Estimates for ideal, clean interfaces

* Pt$_{6}$Si$_{5}$(001) deposited on Pt$_{2}$Si(101): ML-estimated r2SCAN+rVV10 W$_{sep}$ 2.79 J m-2
* KMgH$_{3}$(100) deposited on LiH(100): ML-estimated r2SCAN+rVV10 W$_{sep}$ 0.24 J m-2
* LiZnN(110) deposited on Nd$_{2}$O$_{2}$Se(0001): ML-estimated r2SCAN+rVV10 W$_{sep}$ 1.28 J m-2
* VB$_{2}$(10$\bar{1}$1) deposited on hexagonal MoS$_{2}$(0001): ML-estimated r2SCAN+rVV10 (remark: this method failed a lab check: work of separation) W$_{sep}$ 0.54 J m-2